* SnSiSe₂ (Pmc2₁), Sn antisite on the Se site, in the growth limit that most favours this defect: ML-r²SCAN+rVV10 with HSE06 band edges (remark: further charges may be stable) formation energy for EF in the middle of the band gap 1.84 eV
* BaCu/amorphous HfO₂ gate stack: ML-r²SCAN (remark: a learned potential made the glass) unrelaxed work of separation 2.23 J/m2
* Ba₂ZnO₃(001) (C2/c)/PdP₂O₆(010) (Pmna) heterostructure: ML-r²SCAN+rVV10 with HSE06 band edges band offset VBM(Ba₂ZnO₃) − VBM(PdP₂O₆) 1.31 eV
* amorphous Ni₇₇Ti₁₄B₉: ML-r²SCAN (remark: a learned potential made the glass) formation energy -0.18 eV/atom